Surrogate-model predictions

With ML-estimated r2SCAN+rVV10, we obtain for the cubic ErSb(100)/TiSi2(001) (Cmcm) interface a work of separation of 1.3 J/m².
With ML-estimated r2SCAN+rVV10, we obtain for Fe(110) on top of N-ended Ti3AlN(001) (remark: this method has passed no lab check, and failed one on pairs that react) a work of separation of 3.7 J/m².
With ML-estimated r2SCAN+rVV10, we obtain for the orthorhombic CoGe2(111)/tetragonal Sn(100) interface a work of separation of 1.4 J/m².
Calculations on the tetragonal LaOBr(001)/tetragonal ThOS(001) interface with ML-estimated r2SCAN+rVV10 yield a work of separation of 0.7 J/m².
Calculations on P42/mnm TaO2(110) on C2/m Ca3V2O8(201) with ML-estimated r2SCAN+rVV10 (remark: this method failed a lab check: work of separation) yield a work of separation of 1.2 J/m².
With ML-estimated r2SCAN+rVV10, we obtain for the trigonal Ti2O(10-10)/rhombohedral CaCO3(0001) interface (remark: this method failed a lab check: work of separation) a work of separation of 1.6 J/m².
Calculations on Cu(001) on top of Zr-ended SrZrO3(101) with ML-estimated r2SCAN+rVV10 (remark: this method failed a lab check: a work of adhesion's change between two substrates) yield a work of separation of 1.3 J/m².
With ML-estimated r2SCAN+rVV10, we obtain for the tetragonal Ba2SnO4(001)/tetragonal PbClF(001) interface a work of separation of 0.4 J/m².
Calculations on the orthorhombic ZrGe2(010)/cubic Rb2Se(110) interface with ML-estimated r2SCAN+rVV10 (remark: this method failed a lab check: work of separation) yield a work of separation of 0.7 J/m².
With ML-estimated r2SCAN+rVV10, we obtain for the tetragonal ZnCN2(110)/orthorhombic K2Se3(110) interface a work of separation of 0.4 J/m².
With ML-estimated r2SCAN+rVV10, we obtain for the fcc Ni(111)/rhombohedral Pt2Te3(0001) interface a work of separation of 1.8 J/m².
Calculations on the cubic ScAl3(110)/hexagonal VB2(10-11) interface with ML-estimated r2SCAN+rVV10 yield a work of separation of 2.9 J/m².
With ML-estimated r2SCAN+rVV10, we obtain for the cubic LaPt2(110)/NiAs-type RhTe(10-10) interface a work of separation of 2 J/m².
With ML-estimated r2SCAN+rVV10, we obtain for the rock-salt KF(100)/orthorhombic InS(100) interface a work of separation of 0.2 J/m².
Calculations on the orthorhombic HfSi2(001)/rhombohedral Sb(0001) interface with ML-estimated r2SCAN+rVV10 yield a work of separation of 0.8 J/m².
Calculations on the rhombohedral AgScO2(0001)/pyrochlore La2Zr2O7(110) interface with ML-estimated r2SCAN+rVV10 yield a work of separation of 1.5 J/m².